beta-triboron silicide, point defect As_Si
functional: ML-r2SCAN with HSE06 band edges
remark: further charges may be stable
(0/−) level relative to the valence band maximum: 1.98 eV

Al2SbAs (I-42d), Si on As's site
functional: ML-HSE06
remark: further charges may be stable
(0/−) level relative to the valence band maximum: 0.11 eV

ScNbO3 (No. 61), point defect Vac_O
functional: ML-r2SCAN with HSE06 band edges
remark: further charges may be stable
(0/−) level relative to the valence band maximum: 1.58 eV

BeCN2 (I-42d), Cu on Be's site
functional: ML-r2SCAN with HSE06 band edges
remark: further charges may be stable
(0/−) level relative to the valence band maximum: 2.44 eV

barium calcium tungsten oxide (No. 14), point defect N_O
functional: ML-r2SCAN with HSE06 band edges
remark: further charges may be stable
(0/−) level relative to the valence band maximum: 1.86 eV

Cu2HgSiS3Co (No. 8), point defect Vac_S
functional: ML-DD-RSH-CAM
remark: further charges may be stable
(0/−) level relative to the valence band maximum: 1.55 eV

In3GaAs4 (No. 215), point defect C_As
functional: ML-HSE06
remark: further charges may be stable
(0/−) level relative to the valence band maximum: 0.04 eV

manganese tetrathiomolybdate (No. 38), point defect Vac_S
functional: ML-r2SCAN+rVV10 with HSE06 band edges
remark: further charges may be stable
(0/−) level relative to the valence band maximum: 0.58 eV

germanium disulphide (No. 122), point defect Cr_Ge
functional: ML-r2SCAN with HSE06 band edges
remark: further charges may be stable
(0/−) level relative to the valence band maximum: 1.98 eV

platinum disulphide (No. 166), point defect Ba_S
functional: ML-HSE06
remark: further charges may be stable
(0/−) level relative to the valence band maximum: 1.17 eV

BaNbSbO6 (No. 163), point defect Co_Nb
functional: ML-r2SCAN with HSE06 band edges
remark: further charges may be stable
(0/−) level relative to the valence band maximum: 1.97 eV

Zn2TeS (Cm), Na on Zn's site
functional: ML-HSE06
remark: further charges may be stable
(0/−) level relative to the valence band maximum: 0.03 eV

Hg2BeTe3 (No. 36), point defect Mn_Hg
functional: ML-r2SCAN+rVV10 with HSE06 band edges
remark: further charges may be stable
(0/−) level relative to the valence band maximum: 1.39 eV

ReO3-type scandium(III) fluoride, point defect H_i
functional: ML-HSE06
remark: further charges may be stable
(0/−) level relative to the valence band maximum: 6.87 eV

Cu2CdSiTe4 (No. 121), point defect N_Te
functional: ML-DD-RSH-CAM
remark: further charges may be stable
(0/−) level relative to the valence band maximum: 0.05 eV

dimagnesium titanate (No. 91), point defect H_i
functional: ML-HSE06
remark: further charges may be stable
(0/−) level relative to the valence band maximum: 4.84 eV

Ba2Bi2O5 (Ima2), Cu on Ba's site
functional: ML-r2SCAN with HSE06 band edges
remark: further charges may be stable
(0/−) level relative to the valence band maximum: 1.05 eV

Tl3BSe2S (P21/m), B vacancy
functional: ML-r2SCAN with HSE06 band edges
remark: further charges may be stable
(0/−) level relative to the valence band maximum: 0.38 eV

strontium molybdate(VI) (No. 88), point defect Nb_Mo
functional: ML-HSE06
remark: further charges may be stable
(0/−) level relative to the valence band maximum: 1.51 eV

Sr2RhTaO6 (No. 87), point defect Co_Ta
functional: ML-HSE06
remark: further charges may be stable
(0/−) level relative to the valence band maximum: 0.48 eV

Bi3B15Se17S2 (P212121), Se vacancy
functional: ML-DD-RSH-CAM
remark: further charges may be stable
(0/−) level relative to the valence band maximum: 1.74 eV

lutetium(III) fluoride (No. 221), point defect F_i
functional: ML-r2SCAN with HSE06 band edges
remark: further charges may be stable
(0/−) level relative to the valence band maximum: 2.38 eV

YI3 (R-3), Zr on Y's site
functional: ML-HSE06
remark: further charges may be stable
(0/−) level relative to the valence band maximum: 3.12 eV

InAlS2 (No. 119), point defect Mg_In
functional: ML-r2SCAN with HSE06 band edges
remark: further charges may be stable
(0/−) level relative to the valence band maximum: 0.74 eV

Ra3Ga3As5 (R-3c), Ra vacancy
functional: ML-r2SCAN+rVV10 with HSE06 band edges
remark: further charges may be stable
(0/−) level relative to the valence band maximum: 0.06 eV

Ag2CdSiTeSe3 (Cm), Ag vacancy
functional: ML-r2SCAN+rVV10 with HSE06 band edges
remark: further charges may be stable
(0/−) level relative to the valence band maximum: 0.06 eV

Cd2TeSe (P-4m2), N on Se's site
functional: ML-r2SCAN+rVV10 with HSE06 band edges
remark: further charges may be stable
(0/−) level relative to the valence band maximum: 0.06 eV

RbGdSe2 (No. 166), point defect Rb_Gd
functional: ML-DD-RSH-CAM
remark: further charges may be stable
(0/−) level relative to the valence band maximum: 0.63 eV

zinc metagermanate (No. 61), point defect Vac_Zn
functional: ML-HSE06
remark: further charges may be stable
(0/−) level relative to the valence band maximum: 1.22 eV

MoSeS (P-6m2), S vacancy
functional: ML-r2SCAN+rVV10 with HSE06 band edges
remark: further charges may be stable
(0/−) level relative to the valence band maximum: 0.77 eV

RuSbTe (No. 14), point defect N_Te
functional: ML-r2SCAN with HSE06 band edges
remark: further charges may be stable
(0/−) level relative to the valence band maximum: 0.59 eV

Te2O3F2 (No. 2), point defect Ru_O
functional: ML-HSE06
remark: further charges may be stable
(0/−) level relative to the valence band maximum: 2.78 eV